crystal; symmetry; case; functional; remark; result
BaY2ZnSe5; I4/mcm; (102) surface; ML-r2SCAN+rVV10; -; valence band maximum below the vacuum level 5.24 eV
Cr2CdSn2Au2Se2S6; P21/c, no. 14; gold on the sulfur site (AuS); ML-r2SCAN+rVV10 with HSE06 band edges; further charges may be stable; (0/1+) donor level above the valence band 0.48 eV
calcium hydride bromide (001) with a bismuth oxybromide (001) overlayer; -; -; ML-r2SCAN+rVV10; this method failed a lab check; interfacial work of separation 0.26 J/m²
Ni4Al2Ti9O25; P21/m; -; ML-r2SCAN; -; predicted E_g 1.77 eV
Y3Zn2Al; P-3m1, no. 164; -; ML-r2SCAN+rVV10; -; predicted E_g 0.00 eV
Nb5Si3 on c-BN(110); -; -; ML-r2SCAN; -; interfacial energy σ 3.99 J/m²
NaAg2PS4; I-42m, no. 121; -; ML-r2SCAN; -; r2SCAN electronic dielectric constant 5.45
Ca2MgAl; Fm-3m, no. 225; -; ML-r2SCAN+rVV10; -; enthalpy of formation -0.16 eV/atom
ordered GaAs0.5P0.5; P-4m2, no. 115; (112) facet, from the bulk band edges; ML-r2SCAN; -; valence band maximum below the vacuum level 5.28 eV
Ag2MgSnS4; I-42m, no. 121; (010) facet; ML-r2SCAN; -; r2SCAN E_ad(H2O) -0.76 eV
palladium/c-BN(001) Schottky junction; -; -; ML-r2SCAN; -; interfacial energy σ 4.03 J/m²
amorphous 68.3SiO2·24.2Ta2O5·7.5CaO; -; -; ML-r2SCAN+rVV10; a learned potential made the glass; Young's modulus 70 GPa
Hf12Fe3CoGe2P4Rh2; Pm, no. 6; -; ML-r2SCAN; -; K_0 159 GPa
dicopper antimonide/cadmium telluride (110) Schottky junction; -; -; ML-r2SCAN; -; interfacial energy σ 0.53 J/m²
Fe2HfSe4; P-3m1, no. 164; -; ML-r2SCAN+rVV10; -; G 20.6 GPa
La6As2TeS3; P21/m, no. 11; neutral sulfur monovacancy (VS), S-rich chemical potentials; ML-r2SCAN+rVV10; -; E_form 5.39 eV
In2Ga4S9; P-4n2, no. 118; silicon substituting for sulfur (SiS); an ML model of the study of a defect (r2SCAN+rVV10, against HSE06's band edges); further charges may be stable; ΔE_f of the defect at midgap under optimal growth conditions for its formation 2.38 eV
amorphous Al0.72Si0.28O0.872N0.512; -; -; ML-HSE06; a learned potential made the glass; predicted band gap E_g including band-tail states 4.12 eV
Pbcn W2C(010) on P63/mmc Ti2AlN(0001); -; -; ML-r2SCAN+rVV10; this method failed a lab check; interfacial work of separation 5.65 J/m²
silicon monoselenide; Cmc21, no. 36; -; ML-HSE06+D3; -; predicted E_g 1.05 eV
amorphous Ga6Te75Se13S6; -; -; an ML model of a learned potential; -; mass density ρ_m 5.42 g/cc
a-Al0.5B0.5O1.09N0.27/gallium nitride stack; -; -; ML-r2SCAN with hybrid band edges; "a learned potential made the glass; this method failed a lab check"; conduction band offset ΔE_c (positive if lower in GaN) 3.41 eV
zinc silicon nitride; Pna21, no. 33; T/K = 300; ML-r2SCAN; -; lattice thermal conductivity κ_pure of isotopically pure material 56 W/mK
ErCrO4F; P21/c, no. 14; dysprosium substituting for erbium (DyEr), growth conditions giving the lowest defect formation energy; ML-r2SCAN with HSE06 band edges; further charges may be stable; ΔH_f (E_F = E_VBM + E_g/2) 0.22 eV
a-Al2O3 with a crystalline MoV overlayer; -; -; ML-r2SCAN; a learned potential made the glass; work per unit area to separate the interface without relaxation 2.75 J/m²
ZnFeS2; P-4m2, no. 115; (100) facet; an ML model of the study of adsorption in HSE06+D4 (starting from r2SCAN's structures); -; O adsorption energy (HSE06+D4) 1.60 eV
AgLaSnSe4; I-4; -; ML-r2SCAN and r2SCAN+rVV10; -; high-frequency relative permittivity 8.1
KDyCu6O8; Pm-3, no. 200; -; ML-HSE06, on the structure from r2SCAN+U; -; high-frequency relative permittivity 5.33
BiIrSe; Pmn21, no. 31; neutral bismuth monovacancy (VBi), Bi-rich chemical potentials; ML-r2SCAN; -; E_form 3.43 eV
HgGeAsP; I212121; -; ML-GW (G0W0 from r2SCAN); -; predicted E_g 0.24 eV
interface of β-Ga2O3 with β-(Al0.75In0.25)2O3, strained to β-Al1.5In0.25Ga0.25O3 (010); -; -; an ML model of a dielectric-dependent hybrid + SOC; this method failed a lab check; valence band offset ΔE_v (positive if lower in β-Al1.5In0.5O3) 0.22 eV
bilayer Li2Ta(OH)6; -; -; ML-r2SCAN+rVV10; this method failed a lab check; work of adhesion 0.569 J/m²